Machine-learning estimates, not calculations

formula & functional & remark & work of separation [J/m²] \\
\hline
bcc Li(110) grown on rock-salt HoS(100) & estimated r2SCAN+rVV10 & - & 0.96 \\
Pm-3m TiRu(111) on C2/c BiO2(100) & estimated r2SCAN+rVV10 & this method failed a lab check: work of separation & 4.63 \\
F-43m GaAs(100) on P4/nmm PrSF(001) & estimated r2SCAN+rVV10 & - & 0.94 \\
orthorhombic TiGe2(111) grown on fcc Pt(100) & estimated r2SCAN+rVV10 & - & 3.87 \\
cubic TiN(100) grown on orthorhombic SrSn(111) & estimated r2SCAN+rVV10 & - & 0.84 \\
orthorhombic BaAg2(011) grown on orthorhombic RuB2(100) & estimated r2SCAN+rVV10 & - & 1.95 \\
η′-Cu6Sn5(001) grown on cubic MgS(100) & estimated r2SCAN+rVV10 & this method failed a lab check: work of separation & 0.64 \\
tetragonal Hf5Te4(110) grown on spinel MgSc2S4(100) & estimated r2SCAN+rVV10 & this method failed a lab check: work of separation & 0.77 \\
tetragonal Sr2Nb5O9(001) grown on antifluorite K2Te(110) & estimated r2SCAN+rVV10 & this method failed a lab check: work of separation & 0.65 \\
orthorhombic LaGaO3(001) grown on orthorhombic AlGaN2(100) [wurtzite (11-20)] & estimated r2SCAN+rVV10 & - & 2.29 \\
tetragonal WSi2(101) grown on rhombohedral LiNbO3(11-20) & estimated r2SCAN+rVV10 & this method failed a lab check: work of separation & 1.24 \\
γ′-Cu3Al(001) grown on tetragonal TiAlN2(110) [rock salt (100)] & estimated r2SCAN+rVV10 & - & 1.66 \\
P21/c Co2Al9(001) on I4/mcm RbN3(001) & estimated r2SCAN+rVV10 & this method failed a lab check: work of separation & 0.92 \\
Cmcm TaB(001) on Fm-3m Yb(110) & estimated r2SCAN+rVV10 & - & 2.35 \\
cubic Nb3Pt(100) grown on cubic CoSi2(110) & estimated r2SCAN+rVV10 & - & 4.24 \\
delafossite PtCoO2(0001) grown on SiO2(101) (P41212) & estimated r2SCAN+rVV10 & this method failed a lab check: work of separation & 3.09 \\